Surrogate-model predictions

When tetragonal Nb₃Si₂ (110)/trigonal InSiTe₃ (0001) is calculated with estimated r²SCAN+rVV10 (remark: this method failed a lab check: work of separation), the work of separation is 1.66 J/m².

We ran estimated r²SCAN+rVV10 on B2 HoHg (110)/hexagonal LaZn₅ (112̄1) and found that its work of separation is 2.19 J/m².